The numbers that follow are not calculations or measurements: all are machine-learned estimates of what the specified method would give. Some random noise has been added.

In this work, the binding energy (positive if they attract) (between neutral defects) for the H_Si-Re_Si associate in diamond cubic silicon at the estimated DFT-HSE06 level is 2.1 eV.
According to estimated DFT-r2SCAN, the dopant segregation energy (best interface site relative to the semiconductor interior, negative if the interface is preferred) for an interstitial vanadium atom in the interfacial region of Zr3In/Si (100) (remark: an idealized interface) equals -2.5 eV.
Modelling Au (111) on ζ-Fe2N-type W2C (111) with sulfur at 0.38 monolayer coverage trapped beneath the film (remark: not checked against measurements) with estimated DFT-r2SCAN, one finds that the relaxed work of separation (impurity left on the energetically preferred surface) is 0.4 J/m^2.
For reference, the estimated DFT-r2SCAN dopant segregation energy (best interface site relative to the semiconductor interior, negative if the interface is preferred) for the Pt_i defect in the interfacial region of Cd/Si (100) (remark: an idealized interface) is -2.1 eV.
The estimated r2SCAN+rVV10 functional places the relaxed separation work (lower of the values for leaving the impurity on the film or on the substrate) for a layer of Na (110) on a substrate of B-terminated rhombohedral MoB2-type MoB2 (0001) with 8.5e14 boron atoms per square centimetre sandwiched between them (remark: this method has passed no lab check, and failed one on pairs that react) at about 1.6 J/m^2.
The estimated DFT-r2SCAN functional places the film-substrate work of separation (including relaxation, with the impurity remaining on the surface where it is more stable) for the Ru (0001)/SiO2 (101) (α-cristobalite type) stack with 13.5 chlorine atoms per square nanometre between the layers (remark: not checked against measurements) at about 0.01 J/m^2.
Q: What is the estimated r2SCAN+rVV10 work of separation after relaxation for an interface holding 4.2 phosphorus atoms per square nanometre between Cr (110) and rock salt-type VN (110) (remark: this method has passed no lab check, and failed one on pairs that react)? A: 2.0 J/m^2.
The binding energy (positive if they attract) (between neutral defects) obtained with estimated DFT-HSE06 for the (Zrᵢ + Wᵢ) complex in 3C-carborundum is 3.75 eV.
Applied to a substitutional beryllium atom at the junction of Ta3Au (relaxed from COD 1510309) and Si (110) (remark: an idealized interface), estimated DFT-r2SCAN gives the interface segregation energy (referenced to the dopant inside the semiconductor, negative if the best interface site attracts it) as -2.53 eV.
Density functional theory with estimated DFT-HSE06 puts the binding energy of the complex for neutral defects (positive means attraction) for a defect pair of interstitial Sc and H replacing C (Sc$_{i}$–H$_{C}$) in 4H-SiC at about 4.1 eV.
According to estimated DFT-r2SCAN, the segregation energy (negative when the best interface site is more stable than a site inside the semiconductor) for a single phosphorus atom replacing Si at the Si (100) face beneath a layer of Ga0.7La0.3O1.5 (remark: an idealized interface; a learned potential made the glass) equals -0.6 eV.
For the interstitial-to-cluster binding energy for the defect in Si made by adding an interstitial nickel atom to the vacancy-dopant cluster Zn2V (remark: all defects neutral), the estimated DFT-HSE06 value is 1.82 eV.
Q: What is the estimated DFT-HSE06 pair binding energy (positive if bound) for neutral defects for the W-S pair (Wᵢ–S_O) in theta-alumina? A: 0.02 eV.
Within the estimated DFT-r2SCAN approximation, the interfacial work of separation (both surfaces relaxed, impurity retained by the one that binds it more strongly) for the Sn (100)/MnP-type PtSi (111) junction incorporating silicon impurities at 4.5e14 cm⁻² (remark: not checked against measurements) takes the value 1.0 J/m^2.
In the estimated DFT-r2SCAN description of the interface between Pd (001) and lithiophosphate-type Li3PO4 (010) containing sulfur impurities at 3.4e14 cm⁻² (remark: not checked against measurements), the relaxed interfacial work of separation is about 0.1 J/m^2.
Entry for the ZrGe (FeB type)/Si (111) heterointerface hosting the Mn_i defect (remark: an idealized interface): estimated DFT-r2SCAN segregation energy = -2.5 eV.
What does estimated DFT-r2SCAN give for the best-site segregation energy of bismuth at a site normally held by Ge in the interfacial region of Na/Ge (110) (remark: an idealized interface)? -1.3 eV.
